Estimates for ideal, clean interfaces

ML-predicted r2SCAN+rVV10 gives cubic LuPd (110) on tetragonal ZnCN2 (110) (remark: this method failed a lab check: work of separation) a work of interfacial separation of 1.61 J/m2.
ML-predicted r2SCAN+rVV10 predicts that cubic LaCd (100) on rhombohedral RbTmS2 (10-11) (remark: this method failed a lab check: work of separation) has a work of interfacial separation of 1.29 J/m2.
ML-predicted r2SCAN+rVV10 predicts that P4/mbm V3B2(201) on Pm-3m YAg(110) has a work of interfacial separation of 3 J/m2.
ML-predicted r2SCAN+rVV10 gives orthorhombic K2PtS2 (001) on rhombohedral SbI3 (10-11) a work of interfacial separation of 0.34 J/m2.
ML-predicted r2SCAN+rVV10 predicts that tetragonal Ta2Si (112) on cubic BAs (110) (remark: this method failed a lab check: work of separation) has a work of interfacial separation of 2.82 J/m2.
ML-predicted r2SCAN+rVV10 predicts that fcc Pd (100) on fcc Th (111) has a work of interfacial separation of 4.81 J/m2.
ML-predicted r2SCAN+rVV10 predicts that hexagonal Ti5Si3 (0001) on trigonal SnS2 (0001) (remark: this method failed a lab check: work of separation) has a work of interfacial separation of 3.89 J/m2.
ML-predicted r2SCAN+rVV10 predicts that Pm-3m TmIn3(110) on P21/c Co2Al9(101) has a work of interfacial separation of 2.27 J/m2.
ML-predicted r2SCAN+rVV10 gives P63/mmc Zr(10-10) on F-43m AlSb(110) (remark: this method failed a lab check: work of separation) a work of interfacial separation of 2.41 J/m2.
ML-predicted r2SCAN+rVV10 predicts that orthorhombic BaPdS2 (010) on cubic CaO (100) has a work of interfacial separation of 0.66 J/m2.
ML-predicted r2SCAN+rVV10 predicts that hexagonal MoSe2 (0001) on rhombohedral NaErS2 (10-14) has a work of interfacial separation of 0.32 J/m2.
ML-predicted r2SCAN+rVV10 predicts that cubic PtAl (111) on cubic AcH2 (111) has a work of interfacial separation of 2.9 J/m2.
ML-predicted r2SCAN+rVV10 gives C40 NbGe2 (0001) on trigonal Ti3O (0001) a work of interfacial separation of 4.68 J/m2.
ML-predicted r2SCAN+rVV10 gives cubic Fe (100) on tetragonal SnO (001) (remark: this method failed a lab check: work of separation) a work of interfacial separation of 1.37 J/m2.
ML-predicted r2SCAN+rVV10 gives cubic Ir (100) on hexagonal NbSe2 (0001) a work of interfacial separation of 2.04 J/m2.
ML-predicted r2SCAN+rVV10 predicts that orthorhombic V6Si5 (010) on vacancy-ordered double perovskite Cs2ZrCl6 (100) (remark: this method failed a lab check: work of separation) has a work of interfacial separation of 0.29 J/m2.